Estimates from a network trained on simulations for possibly hypothetical materials:

Calculations on the PbTi₀.₂₅Hf₀.₇₅O₃/K₀.₅Ag₀.₅Nb₀.₇₅Sb₀.₂₅O₃ heterojunction on PbSnO₃(001) with an ML model of a dielectric-dependent hybrid + spin-orbit coupling (remark: this method failed a lab check) yield a barrier height for holes going from PbHf₀.₇₅Ti₀.₂₅O₃ to K₀.₅Ag₀.₅Nb₀.₇₅Sb₀.₂₅O₃ of 0.70 eV.
With ML-r2SCAN+rVV10 with HSE06 band edges, we obtain for a TiN(100)/CuNbO₃(111) Schottky contact, coincidence cell 3 (remark: this method failed a lab check) an electron barrier height of 0.36 eV.